# Predictions of a model fitted to DFT for possibly hypothetical materials (not calculations)

NaKIn2Cl4 (P2/m) was studied in ML-r²SCAN with spin–orbit coupling, where its spin splitting of the conduction band equals 0.0 meV.
O-site N in paralaurionite (ClHOPb) (in the growth that favours it most) was studied in ML-r²SCAN+rVV10 with HSE06 band edges (remark: further charges may be stable), where its formation energy at the VBM for charge state +2 equals 1.63 eV.